Formula  Symmetry  Case  Method  Result
HfNiGe (hafnium nickel germanide)  C2/m  -  ML-DFT-r2SCAN  imaginary part of the dielectric constant due to interband transitions at 0.5 eV 44
MgAl2As2 (magnesium aluminum arsenide)  P6_3/mmc  neutral vacancy on the magnesium sublattice, Mg-rich regime  ML-DFT-r2SCAN  variation of the total magnetic moment 0.0 Bohr magnetons